A fitted model's guesses for known or invented materials (not first-principles results):

ML-DFT (r2SCAN) run on intermetallic Nb₃Mn₂Ir₃ (Pmmm) finished: R(450 nm) = 58.3 %
ML-r²SCAN+rVV10 run on cadmium zinc sulfide (CdZn₃S₄) (P4̄3m) finished: predicted band-gap energy (incl. SOC) = 2.22 eV
ML-DFT (r2SCAN) run on intermetallic Ga₈Zn (I4/mmm) finished: single-crystal elastic constant C66 = 6.7 GPa
ML-DFT (r2SCAN) run on manganese aluminum oxide (MnAlO₂) (R3̄m) finished: R(633 nm) = 33.8 %